These calculated values have been blurred a little, so none is exact

Nitrogen on the oxygen site adjacent to carbon on the oxygen site in ordered Hf0.5Zr0.5O2 (Pc, No. 7) (alloy with ordered site occupancy) was studied in approximate HSE06 (remark: the host may rearrange around C_O–N_O(+7); C_O–N_O(+7) may not be converged; the host may rearrange around C_O(+6); C_O(+6) may not be converged; a level of C_O–N_O may be missing), where its E_bind (C_O^6+ + N_O^+ → (C_O–N_O)^7+, energy cost of separating the pair) equals 0.6 eV.
Gallium on the tin site adjacent to fluorine on the oxygen site in rutile stannic oxide (P42/mnm, No. 136) was studied in approximate HSE06, where its E_bind (F_O^+ + Ga_Sn^0 → (F_O–Ga_Sn)^+, energy cost of separating the pair) equals 0.47 eV.